Neural-network predictions (not first-principles results).

When CaYSi2Ru2C (space group Cmm2) is calculated with ML-r²SCAN, the universal anisotropy index is 0.42.
We ran ML-r²SCAN on ordered SrNi$_{2}$Sb$_{1.5}$As$_{0.5}$ (space group P-4m2, No. 115) and found that its universal anisotropy index is 0.115.
When Mn39Al6Ga4Au26 (space group F222) is calculated with ML-r²SCAN, the universal anisotropy index is 1.14.
When LaNd$_{3}$Al$_{8}$Cu$_{4}$ (space group Cmcm, No. 63) is calculated with ML-r²SCAN, the universal anisotropy index is 0.189.
When NbW$_{2}$MoS$_{8}$ (space group Pmm2, No. 25) is calculated with ML-r²SCAN+rVV10, the universal anisotropy index is 6.9.
When Sc$_{3}$AlIn$_{2}$Ge$_{3}$ (space group Cmcm, No. 63) is calculated with ML-r²SCAN, the universal anisotropy index is 0.36.
When Cu3HfTa3O11 (space group Cc) is calculated with ML-r²SCAN+U, the universal anisotropy index is 0.93.
We ran ML-r²SCAN on La2Sc3Cu9Si2Pd (space group Im-3m) and found that its universal anisotropy index is 0.184.